Estimated by a model fitted to DFT

When P4/mmm FeNi(101) on Pmn21 Cu2CdSiS4(010) is calculated with surrogate r2SCAN+rVV10 (remark: this method failed a lab check: work of separation), the work of separation is 1.29 J/m².

We ran surrogate r2SCAN+rVV10 on a cubic RuAl(100)/pyrite-type PdAs₂(111) stack and found that its work of separation is 4.3 J/m².

We ran surrogate r2SCAN+rVV10 on a cubic ZrMo₂(100)/cubic TiN(100) stack and found that its work of separation is 2.64 J/m².

When P63/mmc Co(10-10) on Cmc21 WP2(021) is calculated with surrogate r2SCAN+rVV10, the work of separation is 3.12 J/m².

When In(101) deposited on Sc₂O₃(110) is calculated with surrogate r2SCAN+rVV10 (remark: this method failed a lab check: a work of adhesion's change between two substrates), the work of separation is 0.76 J/m².

We ran surrogate r2SCAN+rVV10 on Pm-3n V3Ge(110) on P63/mmc Zr2InN(10-10) and found that its work of separation is 2.92 J/m².

We ran surrogate r2SCAN+rVV10 on a monoclinic TaAs₂(101̄)/tetragonal Hf₂Ge(101) stack and found that its work of separation is 2.39 J/m².

We ran surrogate r2SCAN+rVV10 on a CrB-type TaB(010)/monoclinic HfO₂(101̄) stack (remark: this method failed a lab check: work of separation) and found that its work of separation is 2.89 J/m².

When a full-Heusler Co₂FeAl(100)/tetragonal CuInSe₂(110) stack is calculated with surrogate r2SCAN+rVV10 (remark: this method failed a lab check: work of separation), the work of separation is 2.07 J/m².

When a trigonal Ti₆O(0001)/bcc Cs(100) stack is calculated with surrogate r2SCAN+rVV10, the work of separation is 1.07 J/m².

We ran surrogate r2SCAN+rVV10 on K(110) on ZrN(110) (rock salt structure) (remark: this method has passed no lab check, and failed one on pairs that react) and found that its work of separation is 0.96 J/m².

When a C15 PrPt₂(100)/face-centered cubic Rh(100) stack is calculated with surrogate r2SCAN+rVV10, the work of separation is 4.19 J/m².

We ran surrogate r2SCAN+rVV10 on a tetragonal InPS₄(100)/rhombohedral RbNdS₂(101̄4) stack and found that its work of separation is 0.32 J/m².

When an α-Al(100)/cubic MnS(100) stack is calculated with surrogate r2SCAN+rVV10 (remark: this method failed a lab check: work of separation), the work of separation is 0.81 J/m².

We ran surrogate r2SCAN+rVV10 on a C11b TaNi₂(001)/orthorhombic KO(010) stack (remark: this method failed a lab check: work of separation) and found that its work of separation is 0.82 J/m².

We ran surrogate r2SCAN+rVV10 on Fm-3m CeO2(111) on Fm-3m Mg2Si(111) and found that its work of separation is 1.19 J/m².

We ran surrogate r2SCAN+rVV10 on a D88 Ti₅Si₃(0001)/hexagonal C(0001) stack and found that its work of separation is 1.47 J/m².

When In(101) on LiAlO2(100) (γ-LiAlO2 structure) is calculated with surrogate r2SCAN+rVV10 (remark: this method failed a lab check: a work of adhesion's change between two substrates), the work of separation is 0.36 J/m².

We ran surrogate r2SCAN+rVV10 on an orthorhombic Rb₂Se₃(010)/cubic Si(100) stack and found that its work of separation is 0.83 J/m².

When a cubic ScPd₃(110)/tetragonal ZnSiAs₂(101) stack is calculated with surrogate r2SCAN+rVV10 (remark: this method failed a lab check: work of separation), the work of separation is 2.1 J/m².

We ran surrogate r2SCAN+rVV10 on an AlB2-type ThNi₂(0001)/cubic PbF₂(111) stack (remark: this method failed a lab check: work of separation) and found that its work of separation is 1.32 J/m².

When a tetragonal NbP(001)/trigonal BaMg₂Bi₂(101̄1) stack is calculated with surrogate r2SCAN+rVV10 (remark: this method failed a lab check: work of separation), the work of separation is 1.73 J/m².

When a cubic SrPd₂(100)/tetragonal BaTiO₃(100) stack is calculated with surrogate r2SCAN+rVV10 (remark: this method failed a lab check: work of separation), the work of separation is 1.91 J/m².

When a TiSi₂(001) (Fddd)/tetragonal MoO₂(101) stack is calculated with surrogate r2SCAN+rVV10, the work of separation is 2.78 J/m².

When an antifluorite Ir₂P(100)/cubic ZnGa₂O₄(100) stack is calculated with surrogate r2SCAN+rVV10 (remark: this method failed a lab check: work of separation), the work of separation is 2.24 J/m².

When C2/m TaAs2(20-1) on C2/m Ga2O3(100) is calculated with surrogate r2SCAN+rVV10 (remark: this method failed a lab check: work of separation), the work of separation is 0.38 J/m².

When a hexagonal NiSb(0001)/hexagonal BN(0001) stack is calculated with surrogate r2SCAN+rVV10 (remark: this method failed a lab check: work of separation), the work of separation is 0.69 J/m².

When I4/mmm Gd2BiO2(103) on Pnnm PtO2(110) is calculated with surrogate r2SCAN+rVV10 (remark: this method failed a lab check: work of separation), the work of separation is 2.96 J/m².

When a CsCl-type TbMg(100)/orthorhombic IrGe(001) stack is calculated with surrogate r2SCAN+rVV10, the work of separation is 3.64 J/m².

We ran surrogate r2SCAN+rVV10 on P63/mmc Mg(10-11) on Pm-3m TiTc(100) and found that its work of separation is 3.14 J/m².

We ran surrogate r2SCAN+rVV10 on a wurtzite-derived Mg₂PN₃(100)/palmierite-type Ba₃P₂O₈(0001) stack and found that its work of separation is 0.75 J/m².

We ran surrogate r2SCAN+rVV10 on a tetragonal V₃B₂(100)/cubic SrHg(110) stack and found that its work of separation is 2.51 J/m².